compound	symmetry	theory	result
Nb3NiSi2	P42/mmc	ML-DFT-r2SCAN	ħω of the lowest plasmon 20 eV
Ta8Mo	I4/mmm	ML-DFT-r2SCAN	Im ε_inter at ħω = 5 eV 15